Machine-learning estimates, not calculations

film of hexagonal Hf3Al3C5(0001) on orthorhombic LaRh(001) / ML-estimated r2SCAN+rVV10 / work of interfacial separation 2.77 J/m^2
film of TiAl3-type NbGa3(101) on orthorhombic KCuO2(010) / ML-estimated r2SCAN+rVV10 (remark: this method failed a lab check: work of separation) / work of interfacial separation 0.36 J/m^2
film of cubic BaTe(100) on zinc-blende BN(110) / ML-estimated r2SCAN+rVV10 / work of interfacial separation 0.46 J/m^2
film of tetragonal Ti5Se4(110) on tetragonal TiSb2(101) / ML-estimated r2SCAN+rVV10 / work of interfacial separation 1.05 J/m^2
film of body-centered cubic Nb(110) on cubic SiC2N4(110) / ML-estimated r2SCAN+rVV10 (remark: this method failed a lab check: work of separation) / work of interfacial separation 1.18 J/m^2
film of face-centered cubic Pt(111) on SiO2(101) [P41212] / ML-estimated r2SCAN+rVV10 (remark: this method failed a lab check: work of separation) / work of interfacial separation 1.75 J/m^2
film of full-Heusler Co2FeSi(110) on cubic CoGa(110) / ML-estimated r2SCAN+rVV10 / work of interfacial separation 4.17 J/m^2
film of cubic SrHg(111) on cubic YPt3(111) / ML-estimated r2SCAN+rVV10 / work of interfacial separation 2.5 J/m^2
film of monoclinic Nb2Se(100) on cubic NaF(100) / ML-estimated r2SCAN+rVV10 (remark: this method failed a lab check: work of separation) / work of interfacial separation 0.52 J/m^2
film of face-centered cubic Rh(111) on rhombohedral RbHoSe2(10-14) / ML-estimated r2SCAN+rVV10 (remark: this method failed a lab check: work of separation) / work of interfacial separation 1.55 J/m^2
Im-3m Li(110) on I4/mmm Y2BiO2(001) / ML-estimated r2SCAN+rVV10 / work of interfacial separation 1.91 J/m^2
film of tetragonal BaNb4O6(001) on orthorhombic Y3Ge5(001) / ML-estimated r2SCAN+rVV10 / work of interfacial separation 1.18 J/m^2